compound  theory  remark  result
Co(0001) on BaO-ended BaTiO3(001) (cubic perovskite structure)  ML-r²SCAN+rVV10 with HSE06 band edges  -  electron Schottky barrier 1.38 eV
ScAl on amorphous Al2O3  ML-DFT-r2SCAN  a learned potential made the glass  ideal work of separation with unrelaxed surfaces 2.90 J/m2